Approximate values: calculated results with some random noise added.

For the electron Schottky barrier shift Δφ_Bn of the indium interstitial at site 2 (2 Ti and 7 Si neighbours) in an amorphous Ti₀.₅₀Si₀.₅₀ contact layer on silicon (sample 10), approximate r²SCAN (VASP, relaxed, spin orbit: False) yields 0.02 eV.
Entry for In substituting for Si in the film (site 22, 8 Ti and 2 Si neighbors) of the amorphous Ti₀.₅₀Si₀.₅₀/Si contact (wide sample 4): approximate HSE06+SOC electron Schottky barrier shift Δφ_Bn = 0.1 eV.
The approximate r²SCAN (VASP, unrelaxed, k points: 2, spin orbit: False) result for the electron Schottky barrier shift Δφ_Bn of P_Si at the a-Hf₀.₅₀Si₀.₅₀/Si contact (plane 5, site 1, 4 Si neighbours, sample 2) is -0.56 eV.
Q: What is the approximate r²SCAN (VASP, relaxed, cells: 2) electron Schottky barrier shift Δφ_Bn for S for Si in plane 2 (site 4, with 1 Co and 4 Si as neighbours) at a contact of amorphous Co0.50Si0.50 on Si, sample 2? A: about -0.51 eV.
